Rough figures, taken from calculations and perturbed at random.

The approximate r2SCAN+rVV10 with HSE06 band edges prediction for the band offset VBM(ZnPS3) − VBM(PbO) of PbO/ZnPS3 bilayer (remark: this method failed a lab check: barrier for holes) is -1.03 eV.
For SnS2/WSeTe bilayer (remark: unreliable, as it has next to no gap; this method failed a lab check: barrier for holes), the approximate r2SCAN+rVV10 with HSE06 band edges band offset VBM(WSeTe) − VBM(SnS2) is 2.61 eV.
Next is BiITe on WS2 (remark: this method failed a lab check: barrier for holes), where approximate r2SCAN+rVV10 with HSE06 band edges puts the band offset VBM(WS2) − VBM(BiITe) at about -0.10 eV.
Approximate r2SCAN+rVV10 with HSE06 band edges predicts the band offset VBM(HfSeS) − VBM(PtS2) for PtS2/HfSeS bilayer (remark: this method failed a lab check: barrier for holes) to be about 0.42 eV.
